Machine-learning estimates, not calculations

Calculations on a film of Fm-3m TaN(100) on P-4m2 CdZnTe2(001) [zincblende (100)] with ML-estimated r²SCAN+rVV10 (remark: this method failed a lab check: work of separation) yield a work of separation of 1.14 J/m². With ML-estimated r²SCAN+rVV10, we obtain for F-43m NiMnSb(111) on P63/mmc TaS2(0001) a work of separation of 2.04 J/m². With ML-estimated r²SCAN+rVV10, we obtain for a film of Pm-3m ScAl3(111) on P2_1/c MoO2(010) a work of separation of 2.75 J/m². With ML-estimated r²SCAN+rVV10, we obtain for Au(111) on Ga-ended Ti2GaC(0001) (211 MAX structure) (remark: this method has passed no lab check, and failed one on pairs that react) a work of separation of 2.59 J/m². Calculations on Cmcm CaAg(010) on Pmn21 Cu2CdSiS4(110) with ML-estimated r²SCAN+rVV10 (remark: this method failed a lab check: work of separation) yield a work of separation of 1.18 J/m². With ML-estimated r²SCAN+rVV10, we obtain for Im-3m K(100) on P-4m2 Si3Ge(112) [diamond structure (110)] (remark: this method failed a lab check: work of separation) a work of separation of 1.27 J/m². Calculations on R-3 CaSnO3(0001) on Fdd2 PtF4(100) with ML-estimated r²SCAN+rVV10 yield a work of separation of 1.13 J/m². Calculations on a film of Pa-3 RuTe2(111) on P6_3/mmc BN(0001) with ML-estimated r²SCAN+rVV10 yield a work of separation of 0.33 J/m². With ML-estimated r²SCAN+rVV10, we obtain for a film of Pbcn Mo2C(010) on Cmc2_1 Si2N2O(110) (remark: this method failed a lab check: work of separation) a work of separation of 2.92 J/m². Calculations on the interface between Ru(0001) and Mo-terminated SrMoO3(001) with ML-estimated r²SCAN+rVV10 (remark: this method has passed no lab check, and failed one on pairs that react) yield a work of separation of 3.02 J/m². Calculations on a film of Fm-3m Pt(100) on P4/nmm SrTiN2(001) with ML-estimated r²SCAN+rVV10 (remark: this method failed a lab check: work of separation) yield a work of separation of 2.16 J/m². Calculations on a film of Pm-3m YPt3(111) on P6_3/mmc MoSe2(0001) with ML-estimated r²SCAN+rVV10 (remark: this method failed a lab check: work of separation) yield a work of separation of 1.18 J/m². With ML-estimated r²SCAN+rVV10, we obtain for P42/mnm RuO2(100) on C2/m CuAl(11-2) a work of separation of 2.76 J/m². With ML-estimated r²SCAN+rVV10, we obtain for a film of Fm-3m Ni(100) on Pnma ZrPtGe(100) a work of separation of 4.06 J/m². With ML-estimated r²SCAN+rVV10, we obtain for a film of Pnma PtGe(101) on F-43m GaSb(111)A (remark: this method failed a lab check: work of separation) a work of separation of 1.4 J/m². With ML-estimated r²SCAN+rVV10, we obtain for a film of Fm-3m Ir(100) on R-3m CuAlO2(11-20) (remark: this method failed a lab check: work of separation) a work of separation of 1.94 J/m². Calculations on a film of Fm-3m YH2(110) on Fm-3m CoSi2(110) with ML-estimated r²SCAN+rVV10 yield a work of separation of 2.4 J/m². With ML-estimated r²SCAN+rVV10, we obtain for a film of Fm-3m LuS(100) on P6_3mc ZnO(10-10) (remark: this method failed a lab check: work of separation) a work of separation of 1.71 J/m². With ML-estimated r²SCAN+rVV10, we obtain for Pm-3m BaNbO3(111) on Cmcm Zr3AlN(001) a work of separation of 2.23 J/m². With ML-estimated r²SCAN+rVV10, we obtain for a film of Fm-3m PaN(111) on Pnma SrZnO2(001) (remark: this method failed a lab check: work of separation) a work of separation of 3.96 J/m². With ML-estimated r²SCAN+rVV10, we obtain for a film of P4/nmm LaOCl(001) on F-43m CuI(110) a work of separation of 0.25 J/m². Calculations on a film of Fm-3m Ir(100) on Pm-3m PrHg(111) with ML-estimated r²SCAN+rVV10 yield a work of separation of 4.06 J/m². Calculations on a film of P6_3/mcm Hf5Al3N(10-11) on Fm-3m Na2S(111) with ML-estimated r²SCAN+rVV10 (remark: this method failed a lab check: work of separation) yield a work of separation of 0.92 J/m². Calculations on a film of Fd-3m YPt2(100) on P-3m1 Sm2O2S(01-11) with ML-estimated r²SCAN+rVV10 (remark: this method failed a lab check: work of separation) yield a work of separation of 1.54 J/m². Calculations on a film of Fd-3m ZrMo2(100) on Fd-3m Bi2Ir2O7(100) with ML-estimated r²SCAN+rVV10 yield a work of separation of 5.56 J/m². Calculations on a film of P6_3/mcm Y5Ge3(0001) on Pm-3m NiAl(111) with ML-estimated r²SCAN+rVV10 yield a work of separation of 3.11 J/m². Calculations on the interface between Al(111) and TiC(110) with ML-estimated r²SCAN+rVV10 (remark: this method has passed no lab check, and failed one on pairs that react) yield a work of separation of 3.76 J/m². With ML-estimated r²SCAN+rVV10, we obtain for Fddd TiGe2(010) on I4/mcm Ta5Ge3(110) a work of separation of 3.49 J/m². With ML-estimated r²SCAN+rVV10, we obtain for a film of P4_2/m PdS(001) on P4/nmm CaHI(001) a work of separation of 0.33 J/m². With ML-estimated r²SCAN+rVV10, we obtain for Cmcm LaRh(001) on P63/mmc Mg(10-10) a work of separation of 1.72 J/m². With ML-estimated r²SCAN+rVV10, we obtain for a film of P4/mmm TiAl(110) on P4/mmm MnPt(101) a work of separation of 3.62 J/m². With ML-estimated r²SCAN+rVV10, we obtain for a film of Pnma CuSbS2(001) on F-43m BP(100) a work of separation of 1.57 J/m².